| Compound | Theory | Remark | Young's modulus of elasticity [GPa] |
|---|---|---|---|
| glassy Zn14.1B13.3Ge12.9O59.8 | ML-r2SCAN+rVV10 | a learned potential made the glass | 65 |
| glassy Si14Ti11.5La9.4O65.1 | ML-r2SCAN+rVV10 | a learned potential made the glass | 83 |
| melt-quenched amorphous FeCoSr (atomic ratio Fe:Co:Sr = 70:22:8) | ML-DFT-r2SCAN | a learned potential made the glass; the modulus is about 15% above a fully relaxed glass's | 105 |
| glassy W14.6Zr7.7Nb5.2O72.4 | ML-r2SCAN+rVV10 | a learned potential made the glass | 50.1 |
| glassy SbNH (atomic ratio Sb:N:H = 40:48:12, 2.404 g/cm3) | ML-r2SCAN+rVV10 | a learned potential made the glass | 73 |
| glassy Te19.1Zr6.7W4.5Ge1.6O68.2 | ML-r2SCAN+rVV10 | a learned potential made the glass | 53 |
| glassy SbTeSe (atomic ratio Sb:Te:Se = 16:40:44) | ML-r2SCAN+rVV10 | a learned potential made the glass | 18.4 |
| glassy Mg–Al–O–N (39.9 at.% Mg, 9.4 at.% Al, 44.1 at.% O and 6.6 at.% N) | ML-r2SCAN+rVV10 | a learned potential made the glass | 129 |